These calculated values have been blurred a little, so none is exact

wurtzite GaN (space group P63mc), Mg on Ga's site next to Sc on Ga's site by approximate hybrid DFT (HSE06) => (0/1-) acceptor level above the valence band 0.26 eV
2H-molybdenum disulphide, V_Mo center by approximate hybrid DFT (HSE06) => (0/1-) acceptor level above the valence band -0.39 eV
zinc-blende GaP (space group F-43m), O on P's site next to interstitial H by approximate hybrid DFT (HSE06) => (2+/0) transition level above the valence band 0.6 eV
IGZO (space group #10), V_Zn–Ga_Zn center, ordered mixed crystal by approximate hybrid DFT (HSE06) (remark: the host may rearrange around Ga_Zn–v_Zn(+2); a lower state of Ga_Zn–v_Zn(+2) may be missing) => (2+/1-) transition level above the valence band 0.74 eV
HfZrO4 (space group Pc), C on O's site next to Ga on Hf's site, an ordered alloy by approximate hybrid DFT (HSE06) (remark: the host may rearrange around C_O–Ga_Hf(+5); C_O–Ga_Hf(+5) may not be converged) => (5+/3+) transition level above the valence band 1.74 eV
C-type yttria, N_O–Ca_Y center by approximate hybrid DFT (HSE06) (remark: the host may rearrange around Ca_Y–N_O(+5); Ca_Y–N_O(+5) may not be converged) => (5+/3+) transition level above the valence band 0.54 eV
argutite (germania), Sb_Ge–As_Ge center by approximate hybrid DFT (HSE06) => (2+/0) transition level above the valence band 2.94 eV
monoclinic HfO2 (space group P21/c), Sr on Hf's site next to Sr on Hf's site by approximate hybrid DFT (HSE06) (remark: the host may rearrange around Sr_Hf–Sr_Hf(+1); a lower state of Sr_Hf–Sr_Hf(+1) may be missing; the host may rearrange around Sr_Hf–Sr_Hf(0)) => (1+/0) donor level above the valence band 0.43 eV
fluorite calcium fluoride, V_F–Y_Ca center by approximate hybrid DFT (HSE06) (remark: at or just beyond a band edge in HSE06) => (1-/2-) double acceptor level above the valence band 9.27 eV
ZB gallium arsenide, H_i–Zn_Ga center by approximate hybrid DFT (HSE06) (remark: at or just beyond a band edge in HSE06) => (0/2-) transition level above the valence band 1.62 eV
cubic diamond (carbon), V_C center by approximate hybrid DFT (HSE06) => (2+/1+) double donor level above the valence band 0.32 eV
alpha-quartz silica, Hf_Si–Hf_Si center by approximate hybrid DFT (HSE06) => (0/1-) acceptor level above the valence band 6.99 eV
romarchite (tin monoxide), N_O–In_Sn center by approximate hybrid DFT (HSE06) => (1-/2-) double acceptor level above the valence band 0.17 eV
4H-silicon carbide (space group #186), Si_C–O_C center by approximate hybrid DFT (HSE06) => (2+/0) transition level above the valence band 1.34 eV
beta-Ga2O3 (space group C2/m), Cl on O's site next to N on O's site by approximate hybrid DFT (HSE06) (remark: Cl_O–N_O(+4) may not be converged) => (4+/2+) transition level above the valence band 1.12 eV
alpha-aluminum oxide (space group #167), V_O–Y_Al center by approximate hybrid DFT (HSE06) => (2+/1+) double donor level above the valence band 3.22 eV
MgO (space group Fm-3m), B on Mg's site next to Li on Mg's site by approximate hybrid DFT (HSE06) => (0/1-) acceptor level above the valence band 6.33 eV
monoclinic zirconium dioxide, V_Zr–V_O center by approximate hybrid DFT (HSE06) => (2-/3-) triple acceptor level above the valence band 4.23 eV
rutile titanium dioxide (space group #136), Mg_Ti–Al_Ti center by approximate hybrid DFT (HSE06) (remark: sensitive to the host's soft mode) => (0/3-) transition level above the valence band 1.03 eV
BN (space group F-43m), C on B's site next to Mg on B's site by approximate hybrid DFT (HSE06) => (1+/0) donor level above the valence band -0.34 eV
ZrSiO4 (space group I41/amd), interstitial H next to interstitial H by approximate hybrid DFT (HSE06) => (2+/0) transition level above the valence band 3.73 eV
β-Si3N4 (space group P63/m), Ge on Si's site next to Ti on Si's site by approximate hybrid DFT (HSE06) => (0/1-) acceptor level above the valence band 3.33 eV
A-type lanthana, Ge_La–Ge_La center by approximate hybrid DFT (HSE06) => (2+/0) transition level above the valence band 2.43 eV
zircon-type hafnium silicate, Y_Hf–La_Hf center by approximate hybrid DFT (HSE06) => (0/1-) acceptor level above the valence band 0.45 eV
wurtzite aluminum nitride, Ca_Al–Ca_Al center by approximate hybrid DFT (HSE06) => (1-/2-) double acceptor level above the valence band 1.37 eV
zinc-blende indium phosphide (space group #216), P_In–Be_In center by approximate hybrid DFT (HSE06) => (1+/0) donor level above the valence band 0.67 eV
diamond cubic Si (space group Fd-3m), Au on Si's site next to Se on Si's site by approximate hybrid DFT (HSE06) => (0/1-) acceptor level above the valence band 0.39 eV
cubic scandia (space group #206), Si_Sc–Mg_Sc center by approximate hybrid DFT (HSE06) => (2+/1+) double donor level above the valence band 0.34 eV
B4 zinc oxide, V_Zn–Si_Zn center by approximate hybrid DFT (HSE06) => (1+/0) donor level above the valence band 0.68 eV
bixbyite indium(III) oxide (space group #206), N_O–Mg_In center by approximate hybrid DFT (HSE06) (remark: the host may rearrange around Mg_In–N_O(+4)) => (4+/2+) transition level above the valence band 0.86 eV
rutile tin dioxide (space group #136), N_O–N_O center by approximate hybrid DFT (HSE06) => (0/1-) acceptor level above the valence band 2.52 eV
2H-tungsten diselenide, H_i–V_Se center by approximate hybrid DFT (HSE06) => (0/1-) acceptor level above the valence band 1.27 eV